To the reader: each result here is what a machine-learned model estimates the named functional would give, not a calculation or measurement. Some random noise has been added.

Note that the ML-estimated HSE06 pair binding strength (energy by which the neutral pair lies below its separate neutral constituents) for the Ni interstitial and P at a site normally held by O on neighbouring sites in wurtzite BeO is 6.8 eV.
The ML-estimated HSE06 prediction for the neutral-pair binding energy of Cl substituting for O and the V_Ti defect in adjacent positions in the anatase TiO2 lattice is about 4.8 eV.
Question: For La at a site normally held by Hf paired with Ti on the Hf sublattice at nearest-neighbour distance in HfSiO4 (I41/amd), what is the neutral complex binding energy in ML-estimated HSE06? Answer: 0.8 eV.
[ML-estimated HSE06] The pair dissociation energy (energy needed to split the neutral pair into isolated neutral defects) for the first-neighbour pair formed by the Mn-on-Zr substitution and Au at an interstitial site in ZrO2 is about 1.8 eV.
When Ca at a site normally held by In adjacent to an interstitial O atom in InGaAs2 (P-4m2) is treated with ML-estimated HSE06, the binding energy (neutral pair relative to its separate neutral parts, positive if bound) is 1.19 eV.
System: monolayer MoSe2 containing the Ca-on-Mo substitution and a vacancy on the Se sublattice as nearest neighbours (remark: all defects neutral); functional: ML-estimated HSE06; defect-pair binding energy: 2.5 eV.
System: one Cl atom adsorbed on the sheet and an added Al atom on top of the layer in adjacent positions in the monolayer WSe2 lattice (remark: all defects neutral); functional: ML-estimated HSE06; pairwise binding energy: 3.4 eV.
